These calculated values have been blurred a little, so none is exact

Crystal  System  Functional  Thermodynamic +2/+1 level above the valence band [eV]
monoclinic HfO2  single Nb atom replacing Hf in the first coordination shell of the H_i defect  approximate HSE06  2.97